# Surrogate-model predictions

| compound | space group | case | theory | ionization potential [eV] |
|---|---|---|---|---|
| Zn3AlO4F(101) surface | I4/mcm, no. 140 | from the bulk band edges | ML-r²SCAN | 6.9 |
| LaNb3O9(100) surface | C2/m, no. 12 | from the bulk band edges | ML-r²SCAN | 6.7 |
| K3CuO(100) surface | Pm-3m, no. 221 | from the bulk band edges | ML-HSE06 | 2.8 |
| BaMnV2O7(001) surface | P-1, no. 2 | from the bulk band edges | ML-HSE06 | 5.9 |
| zinc orthoarsenate (Zn3(AsO4)2) | P-1, no. 2 | (001) slab, from the bulk band edges | ML-r²SCAN | 7.7 |
| LuSeF(0001) surface | P63/mmc, no. 194 | from the bulk band edges | ML-r²SCAN | 6.0 |
| Rb3AuSe2(10-14) surface | R-3c, no. 167 | from the bulk band edges | ML-HSE06 | 3.9 |
| CuZn2O3(11-1) surface | C2/c, no. 15 | from the bulk band edges | ML-r²SCAN | 5.1 |
| SrMgBe4P4(100) surface | P21, no. 4 | from the bulk band edges | ML-HSE06 | 4.6 |
| Gd(SO4)(OH) | P21/c, no. 14 | (10-2) slab, from the bulk band edges | ML-r²SCAN | 7.8 |
| Sr2CuScO3S | P4/nmm | (001) surface, from the bulk band edges | ML-r²SCAN | 3.5 |
| BaCa(SO3)2(100) surface | P21/m, no. 11 | from the bulk band edges | ML-r²SCAN | 6.0 |
| YSnBS4(101) surface | P21, no. 4 | from the bulk band edges | ML-r2SCAN+rVV10 | 5.9 |
| SrMn2F6(10-11) surface | P-31m, no. 162 | from the bulk band edges | ML-r2SCAN+U | 6.0 |
| Ba3Th2O7(110) surface | Cmc21, no. 36 | from the bulk band edges | ML-r²SCAN | 4.3 |
| PbAuO2(4-50) surface | P-1, no. 2 | from the bulk band edges | ML-HSE06 | 5.5 |